Estimated by a model fitted to DFT

NiSb(10$\bar{1}$0) [P6$_3$/mmc]/IrO$_2$(110) [P4$_2$/mnm] interface | ML-estimated r2SCAN+rVV10 | work of separation: 1.46 J/m²
WC(11$\bar{2}$0) [P$\bar{6}$m2]/LaSb$_5$O$_{12}$(10$\bar{1}$4) [R$\bar{3}$m] interface | ML-estimated r2SCAN+rVV10 (remark: this method failed a lab check: work of separation) | work of separation: 2.35 J/m²
Mg(0001) [P6$_3$/mmc]/Bi$_2$Ir$_2$O$_7$(111) [Fd$\bar{3}$m] interface | ML-estimated r2SCAN+rVV10 | work of separation: 3.17 J/m²
MgB$_2$(10$\bar{1}$1) [P6/mmm]/InAs(111)A [F$\bar{4}$3m] interface | ML-estimated r2SCAN+rVV10 (remark: this method failed a lab check: work of separation) | work of separation: 1.04 J/m²
Hf$_3$AlN(001) [Cmcm]/Ni$_3$Sn$_4$(001) [C2/m] interface | ML-estimated r2SCAN+rVV10 | work of separation: 2.79 J/m²
PtGe(101) [Pnma]/Ag$_2$BaSnS$_4$(100) [I222] interface | ML-estimated r2SCAN+rVV10 (remark: this method failed a lab check: work of separation) | work of separation: 1.03 J/m²
ZrTe$_5$(010) [Cmcm]/Co$_2$B(101) [I4/mcm] interface | ML-estimated r2SCAN+rVV10 | work of separation: 1.11 J/m²
LaZn(111) [Pm$\bar{3}$m]/Li(110) [Im$\bar{3}$m] interface | ML-estimated r2SCAN+rVV10 | work of separation: 1.31 J/m²
GeO$_2$(100) [P4$_2$/mnm]/Li$_2$PdO$_2$(011) [Immm] interface | ML-estimated r2SCAN+rVV10 | work of separation: 0.68 J/m²
P-3m1 ZrS2(0001) on I4/mcm SrS2(100) | ML-estimated r2SCAN+rVV10 | work of separation: 0.39 J/m²
TaSi$_2$(10$\bar{1}$1) [P6$_4$22]/V$_3$Sn(100) [Pm$\bar{3}$n] interface | ML-estimated r2SCAN+rVV10 | work of separation: 4.05 J/m²
ScB$_2$(10$\bar{1}$1) [P6/mmm]/CuInSe$_2$(101) [I$\bar{4}$2d] interface | ML-estimated r2SCAN+rVV10 (remark: this method failed a lab check: work of separation) | work of separation: 1.87 J/m²